Estimated by a model fitted to DFT

## rock-salt TbN(100) with a tetragonal NbP(001) overlayer
ML-estimated r2SCAN+rVV10 results
remark: this method failed a lab check: work of separation
work of separation: 3.81 J/m²

## Au(111)/antifluorite-structured Na2O(110) interface
ML-estimated r2SCAN+rVV10 results
remark: this method failed a lab check: a work of adhesion's change between two substrates
work of separation: 0.91 J/m²

## C15 LuIr2(111) with a L21 Co2MnAl(111) overlayer
ML-estimated r2SCAN+rVV10 results
work of separation: 4.77 J/m²

## P6/mmm NbAu2(10-11) on R-3m KYS2(10-14)
ML-estimated r2SCAN+rVV10 results
remark: this method failed a lab check: work of separation
work of separation: 1.13 J/m²